Formula  Theory  Remark  Work of adhesion W_ad for rigid separation [J m⁻²]
largely disordered Zr3Cr on amorphous Al2O3  ML-DFT-r2SCAN  a learned potential made the glass  4.00
interface between Zr3Os and amorphous ZrO2, interfacial oxygen 2 nm⁻²  ML-DFT-r2SCAN  a learned potential made the glass  4.10